Estimated by a model fitted to DFT

estimated r2SCAN+rVV10 predicts that Ta (100) deposited on ThSe2 (100) (remark: this method failed a lab check: work of separation) has an interfacial work of separation of 1.98 J/m².
estimated r2SCAN+rVV10 predicts that TaRu (110) deposited on LaSb (100) has an interfacial work of separation of 2.3 J/m².
estimated r2SCAN+rVV10 gives P63/mmc PtSn(10-11) on P4/mbm Ta3B2(100) an interfacial work of separation of 3.69 J/m².
estimated r2SCAN+rVV10 gives MgCu2 (111) deposited on Ta5Si3 (110) an interfacial work of separation of 3.61 J/m².